Approximate values: calculated results with some random noise added.

Modelling O replacing N complexed with a vacant N site in h-BN (P63/mmc) (remark: O_N–v_N(+1) has rearranged away from the named sites; O_N–v_N can rearrange into a lower defect) with approximate HSE06, one finds that the pair binding energy for neutral defects (isolated defects minus complex) is about -0.60 eV.
Using approximate r2SCAN, we find that the solute segregation energy at the strongest trapping site for selenium in gold at 850 K is -0.8 eV.
For a system consisting of ZrNBr on PtSSe, the approximate r2SCAN+rVV10 with HSE06 band edges conduction band step from PtSSe to ZrNBr is -0.50 eV.
For the valence band step from CaMg2Bi2 to ScAlN2 for a Pmc21 ScAlN2 (100) [wurtzite (11-20)]/P-3m1 CaMg2Bi2 (10-11) heterostructure, the approximate r2SCAN+rVV10 with HSE06 band edges value is about -1.5 eV.
[approximate HSE06 + SOC] The conduction band step from In0.1875Al0.8125As0.875Sb0.125 to In0.5Al0.3125Ga0.1875As for the In0.1875Al0.8125As0.875Sb0.125–In0.5Al0.3125Ga0.1875As heterointerface on InP(001) is about -0.53 eV.
The E(d = 3.74 Å) − E(nearest pair) for q = +1 (lowest found) for Cd replacing Ga complexed with F replacing N in GaN, according to approximate r2SCAN, is about 0.94 eV.
If you need the metastable (2−/3−) triple acceptor level below the conduction band for B replacing Be complexed with Li replacing Be in wurtzite BeO (P63mc), approximate HSE06 gives -0.3 eV.
The approximate r2SCAN prediction for the solute segregation energy ΔE_seg referenced to a bulk-like site in Ge of the Si0.5Ge0.5/Ge(001) heterojunction with an interfacial Ge or Si atom replaced by As (at a coverage of 1.55 × 10¹⁴ atoms cm⁻²) (remark: the alloy is an ordered stand-in) is about -0.2 eV.
Using approximate HSE06, we find that the partitioning energy (bulk Al0.25Ga0.75N minus bulk GaN) for Sn in place of Al or Ga at the interface of Al0.25Ga0.75N on GaN(0001) (2.85×10¹⁴ per cm²) is 0.22 eV.
Applied to the Zn-for-Ga or Zn-for-In substitution at the heterointerface of In0.25Ga0.75N on (0001)-oriented GaN (at a coverage of 2.85 × 10¹⁴ atoms cm⁻²), approximate r2SCAN gives the E(solute at interface) − E(solute in bulk In0.25Ga0.75N) as 0.04 eV.
In approximate PBE0, the (0/1−) acceptor level above the valence band associated with Ga replacing Al complexed with a vacant Al site in alpha-Al2O3 (remark: Ga_Al–v_Al can rearrange into a lower defect) is 1.69 eV.
